Neural-network predictions for possibly hypothetical materials:

Within an ML model of a dielectric-dependent hybrid + spin-orbit coupling, the β-(In₀.₂₅Ga₀.₇₅)₂O₃–β-(Al₀.₃₇₅Ga₀.₆₂₅)₂O₃ heterointerface, coherently strained to (010)-oriented β-Ga₂O₃ (remark: this method failed a lab check) is found to have a barrier height for holes going from the first layer to the second layer of 0.01 eV.